Approximate values from a learned model for known or invented materials:

formula, symmetry, method, band gap pressure coefficient [meV/GPa]
SrZnSb2P2O10, Pmn21, ML-r2SCAN, -17
sodium phosphate dibasic, P2_1/c, ML-r2SCAN, 106
ordered Cd0.5Zn0.5P2, Cc, ML-r2SCAN, -7
Ba2SrAs2, P21/c, ML-r2SCAN+rVV10, 13
Mn7V5O16, P2_1/c, ML-r2SCAN+U, -7
HgZnAsBr, Pna2_1, ML-r2SCAN+rVV10, 59
NaNiZr2F11, C2/m, ML-r2SCAN+U, -2
K3SbO3, I-43m, ML-r2SCAN, 11
C8H10N6O5, P2_1, ML-r2SCAN, -74
RbLiCrO4, P31c, ML-r2SCAN, 6
Rb3Li3CaYCl11, P-1, ML-r2SCAN+rVV10, -20
Sb6O5F19, Cm, ML-r2SCAN+U+rVV10, -17